LaBiSe3 (lanthanum bismuth selenide) (Pnma, no. 62)
functional: ML-HSE06
predicted bandgap: 1.58 eV

TaGe2 contact on 6H-SiC(000-1)
functional: ML-r2SCAN
areal energy density of the interface: 2.26 J m⁻²

CrPt3 contact on GaAs(110)
functional: ML-r2SCAN with HSE06 band edges
remark: this method failed a lab check
Schottky barrier Φ_n: 0.61 eV

Ge0.875Sn0.125/AlAs on Zn0.5625Cd0.4375Se(001)
functional: ML-HSE06 with spin–orbit coupling
remark: this method failed a lab check
ΔE_c (AlAs relative to Ge0.875Sn0.125): 0.30 eV

film of Ag(111) on MoC(10−11)
functional: ML-r2SCAN+rVV10
remark: this method failed a lab check
ideal work of separation: 2.33 J m⁻²

TiSi2-type RuAl2, Si(Al)
functional: ML-HSE06
remark: further charges may be stable
(+/0) donor level above the valence band: 0.56 eV

NaNbO3–KxNa1−xNbO3 (x = 0.5) heterointerface, pseudomorphic on Ba0.5Pb0.5HfO3(001)
functional: an ML model of a dielectric-dependent hybrid with spin–orbit coupling
remark: this method failed a lab check
ΔE_v (NaNbO3 relative to K0.5Na0.5NbO3): 0.06 eV

Ag2B2Te3Se (C2), (30-1) surface
functional: ML-r2SCAN
γ_surf: 0.24 J m⁻²

CuMnAs(100) [P4/nmm] deposited on CaHCl(001) [P4/nmm]
functional: ML-r2SCAN+rVV10 with HSE06 band edges
remark: this method failed a lab check
Schottky barrier Φ_n: 1.60 eV

C13H13Cl2NO (P21, no. 4), (100) surface
functional: ML-r2SCAN
γ_surf: 0.03 J m⁻²

lanthanum orthoantimonate (P21/c, no. 14), Tm(La), optimal growth conditions for forming the defect
functional: ML-r2SCAN with HSE06 band edges
remark: further charges may be stable
defect formation energy with E_F halfway between the VBM and CBM: 0.51 eV

K6H4Se (Cmcm, no. 63)
functional: ML-r2SCAN+rVV10
effective mass of electrons: 0.84 mₑ

CdHSBr (P63mc, no. 186)
functional: ML-r2SCAN+rVV10
predicted bandgap: 2.75 eV

AgAl2O4 (silver aluminum oxide) (P21/m, no. 11)
functional: ML-r2SCAN
E_form: -2.32 eV atom⁻¹

film of NiAl(110) on CaWO4(001)
functional: ML-r2SCAN+rVV10 with HSE06 band edges
Schottky barrier Φ_n: 1.07 eV

Bi4PbSO10 (P21, no. 4)
functional: ML-r2SCANh
predicted bandgap: 3.92 eV